# Approximate values from a learned model for known or invented materials (not simulated directly)

ML-r2SCAN meta-GGA gives Ca4ZrTi3Si4O20 [P-1] a shear modulus of elasticity of 71 GPa.
ML-DD-RSH-CAM gives Cl on S's site in KAgUS3 [Cmcm] (remark: further charges may be stable) a (+1/0) level relative to the valence band maximum of 1.76 eV.
ML-HSE06 hybrid DFT gives amorphous Si44Y41Mg15 oxynitride with 21% N (remark: a learned potential made the glass) an estimated energy gap including band tails of 4.46 eV.
ML-r2SCAN meta-GGA gives Nb3Fe8Zn [R3m] a ħω_p of 2.61 eV.
ML-r2SCAN meta-GGA gives GdMo2Pd3 [P63/mmc] a bulk modulus of 169 GPa.
ML-HSE06 hybrid DFT predicts that a (114)-oriented surface of barium zincate [Immm] (from the bulk band edges) has an ionization energy of 4.78 eV.
ML-r²SCANh gives La7YAl8O24 [Pm-3m] an estimated band gap of 4.91 eV.
ML-r²SCAN+rVV10 gives YF3(111) with a Mg(0001) overlayer (remark: this method failed a lab check) an interface separation energy of 0.53 J/m^2.
ML-r²SCAN+rVV10 with HSE06 band edges predicts that antisite F on the O sublattice in scandium oxyfluoride [Pnma] (remark: further charges may be stable) has a (0/-1) level relative to the valence band maximum of 5.85 eV.
ML-HSE06+SOC predicts that the Al0.4375Ga0.5625Sb/AlP interface, coherently strained to (001)-oriented AlSb (remark: this method failed a lab check) has a valence band step from AlP to Al0.4375Ga0.5625Sb of 0.72 eV.
ML-r²SCAN+rVV10 with HSE06 band edges gives Zr-terminated SrZrO3(010) with a Re(0001) overlayer an electron barrier height of 1.91 eV.
ML-r²SCAN+rVV10 with HSE06 band edges gives MoC(10-10) [P-6m2] on top of Ge2ON2(110) [Cmc21] (remark: this method failed a lab check) an electron barrier height of 1.44 eV.
ML-r²SCAN+rVV10 with HSE06 band edges predicts that NaCl(110) with an Ir(001) overlayer has an electron barrier height of 2.85 eV.
ML-r2SCAN meta-GGA predicts that a-SiO2/(Eu,Ra)O_x/a-HfO2 (Eu:Ra = 50:50 in the interlayer) (remark: a learned potential made the glass; this method failed a lab check; the HfO2 is largely crystalline) has a V_th shift of -0.863 V.
ML-r2SCAN meta-GGA predicts that RbAlV2O7 [P-1] has a static relative permittivity of 8.7.
ML-r2SCAN meta-GGA gives ScMg2Cu [Pmma] a formation enthalpy of -0.10 eV atom⁻¹.
ML-r²SCAN+rVV10 with HSE06 band edges predicts that SrH2(100) [Pnma] covered by SrCl2(110) [Fm-3m] has a valence band step from SrH2 to SrCl2 of -2.39 eV.
ML-r²SCANh predicts that Rb4NaNb5O15 [Pm] has a high-frequency relative permittivity of 4.50.
ML-HSE06+SOC predicts that the ZnS0.25Se0.75/Si0.84375Ge0.15625 interface, coherently strained to (001)-oriented Si (remark: this method failed a lab check) has a conduction band step from ZnS0.25Se0.75 to Si0.84375Ge0.15625 of -0.25 eV.
ML-HSE06 hybrid DFT predicts that Cs2KRbPb2F12 [C2/c] has an estimated band gap of 5.38 eV.
ML-r²SCAN+rVV10 gives TaNbZn30 [C2/c] a formation enthalpy of -0.03 eV atom⁻¹.
ML-r2SCAN meta-GGA predicts that Pd5Pt4Si4 [I4/m] has an estimated band gap of 0.00 eV.
ML-r²SCAN+rVV10 gives Sn12H8CdN2O3S2 [P-1] a formation enthalpy of -0.44 eV atom⁻¹.
ML-r²SCAN with HSE06 band edges gives a substitutional N impurity at the O site in Ba2Pb3O8 [C2/m] (remark: further charges may be stable) a (0/-1) level relative to the valence band maximum of 1.68 eV.